At the ML-r2SCAN meta-GGA level, Mg2Ta3Al3Zn4Pt12 (Cm) shows a bulk modulus of 195 GPa.
At the ML-r2SCAN meta-GGA level, TiFe3B (No. 127) shows a bulk modulus of 180 GPa.